{"compound": "amorphous Sc43La23Hf18Al16 oxide", "method": "ML-r²SCAN+rVV10", "remark": "a learned potential made the glass", "⟨CN_cation⟩": 5.97}
{"compound": "BaGaWO₅", "space_group": "C2/c", "method": "ML-r²SCAN+U", "predicted direct-gap volume deformation potential aV [eV]": 0.10}